These calculated values have been blurred a little, so none is exact.

Modelling Mg substituting for Ga paired with Zn substituting for Ga (Mg(Ga)–Zn(Ga)) in wurtzite GaN with approximate hybrid DFT (HSE06), one finds that the binding energy (positive if they attract) (between neutral defects) is about 0.47 eV.
[approximate hybrid DFT (HSE06)] The binding energy (positive if they attract) (between neutral defects) for B substituting for C paired with S substituting for C (B(C)–S(C)) in 4H-SiC (P6_3mc) is 2.57 eV.
Q: What is the approximate hybrid DFT (HSE06) binding energy (positive if they attract) (between neutral defects) for Te on P's site next to Zn on Ga's site in zinc-blende GaP (F-43m)? A: 2.92 eV.
The approximate hybrid DFT (HSE06) prediction for the binding energy (positive if they attract) (between neutral defects) of As on Si's site next to interstitial N in diamond cubic Si (Fd-3m) is 0.61 eV.
Entry for C on Si's site next to a vacancy of Si in alpha-quartz SiO2 (P3221) (remark: C_Si–v_Si(0) may not be converged; C_Si–v_Si can rearrange into a lower defect): approximate hybrid DFT (HSE06) binding energy (positive if they attract) (between neutral defects) = about 1.3 eV.
The approximate hybrid DFT (HSE06) functional places the binding energy (positive if they attract) (between neutral defects) for Sr on Zr's site next to Sr on Zr's site in monoclinic ZrO2 (P21/c) (remark: the host may rearrange around Sr_Zr–Sr_Zr(0); the host may rearrange around Sr_Zr(0)) at about 1.12 eV.
Method: approximate hybrid DFT (HSE06); property: binding energy (positive if they attract) (between neutral defects); structure: Be substituting for Ga paired with Zn substituting for Ga (Be(Ga)–Zn(Ga)) in beta-Ga2O3 (C2/m); value: about 0.9 eV.
Q: What is the approximate hybrid DFT (HSE06) binding energy (positive if they attract) (between neutral defects) for Nb substituting for Hf paired with the N interstitial (Nb(Hf)–N(i)) in monoclinic HfO2 (P2_1/c) (remark: Nb_Hf–N_i can rearrange into a lower defect; N_i can rearrange into a lower defect)? A: about 2.3 eV.
Note that the approximate hybrid DFT (HSE06) binding energy (positive if they attract) (between neutral defects) for S substituting for P paired with Te substituting for P (S(P)–Te(P)) in zincblende GaP (remark: the host may rearrange around S_P–Te_P(0)) is 1.26 eV.
Approximate hybrid DFT (HSE06) predicts the binding energy (positive if they attract) (between neutral defects) for C on N's site next to P on Si's site in beta-Si3N4 (P63/m) to be 3.91 eV.
